I4/mmm BaO2 (001) covered by Fm-3m Cu (111) by ML-r2SCAN+rVV10 with HSE06 band edges (remark: this method failed a lab check) => n-type Schottky barrier 2.48 eV
I4/m CsAgO (110) covered by Fm-3m Ag (110) by ML-r2SCAN+rVV10 with HSE06 band edges (remark: this method failed a lab check) => n-type Schottky barrier 0.58 eV
Fm-3m MgS (100) covered by P6_3/mmc Nd (0001) by ML-r2SCAN+rVV10 with HSE06 band edges (remark: this method failed a lab check; 4f levels left out) => n-type Schottky barrier 0.48 eV
P4_2/nmc TiO2 (100) covered by Pm-3m LaPd3 (100), fit 4 by ML-r2SCAN+rVV10 with HSE06 band edges (remark: this method failed a lab check) => n-type Schottky barrier 0.53 eV
I4/mcm SrS2 (112) covered by R-3m PdCoO2 (0001) by ML-r2SCAN+rVV10 with HSE06 band edges (remark: this method failed a lab check) => n-type Schottky barrier 1.33 eV
Fd-3m PrMg2(110) on Imma Zn2SnO4(100) [spinel (110)] by ML-r2SCAN+rVV10 with HSE06 band edges (remark: this method failed a lab check; 4f levels left out) => n-type Schottky barrier -0.26 eV
P-4m2 InGaSb2 (100) [zincblende (110)] covered by Fm-3m ScSe (100) by ML-r2SCAN+rVV10 with HSE06 band edges (remark: this method failed a lab check) => n-type Schottky barrier 0.08 eV
I-4 Cu2ZnGeTe4 (001) covered by Fm-3m LuS (100) by ML-r2SCAN+rVV10 with HSE06 band edges (remark: this method failed a lab check) => n-type Schottky barrier 0.06 eV
C2/c Y2MoO6 (100) covered by Im-3m Nb (110) by ML-r2SCAN+rVV10 with HSE06 band edges (remark: this method failed a lab check) => n-type Schottky barrier 0.37 eV
Pm-3m BaSnO3 (110) covered by Fm-3m YP (100) by ML-r2SCAN+rVV10 with HSE06 band edges (remark: this method failed a lab check) => n-type Schottky barrier -0.46 eV
I-43m Ca4Al6O13 (100) covered by Pnma HfSi (001) by ML-r2SCAN+rVV10 with HSE06 band edges (remark: this method failed a lab check) => n-type Schottky barrier 1.18 eV
Fm-3m LaBi(100) on P63/mmc BN(0001) by ML-r2SCAN+rVV10 with HSE06 band edges (remark: this method failed a lab check) => n-type Schottky barrier 2.16 eV
I4_1/amd ZrO2 (112) covered by Pm-3m ZrIr3 (110) by ML-r2SCAN+rVV10 with HSE06 band edges (remark: this method failed a lab check) => n-type Schottky barrier 1.59 eV
P63/mmc Ta4AlC3(0001) on R-3m RbHoS2(10-14) by ML-r2SCAN+rVV10 with HSE06 band edges (remark: this method failed a lab check; 4f levels left out) => n-type Schottky barrier 0.34 eV
R-3c InF3 (10-14) covered by Fm-3m Pd (100), fit 4 by ML-r2SCAN+rVV10 with HSE06 band edges (remark: this method failed a lab check) => n-type Schottky barrier 1.89 eV
P-3m1 CaCd2P2 (10-11) covered by Fm-3m LuS (100), fit 3 by ML-r2SCAN+rVV10 with HSE06 band edges (remark: this method failed a lab check) => n-type Schottky barrier 0.18 eV